Surrogate-model predictions

Compound	Theory	Work of separation per unit area [J m⁻²]
Fd-3m ZrMo2(110) on Fm-3m Al(111)	ML-estimated r2SCAN+rVV10	4.04